formula & theory & remark & electron barrier [eV] \\
\hline
Mo (111)/1L ZrS2 junction & ML-r2SCAN+rVV10 with HSE06 band edges & this method failed a lab check & 0.5 \\
Cu (110)/1L HfS2 junction & ML-r2SCAN+rVV10 with HSE06 band edges & this method failed a lab check & 0.3 \\
RhTe2/1L SnO junction & ML-r2SCAN+rVV10 with HSE06 band edges & this method failed a lab check & 2.2 \\
Rh (110)/1L GaTe junction & ML-r2SCAN+rVV10 with HSE06 band edges & this method failed a lab check & 0.9 \\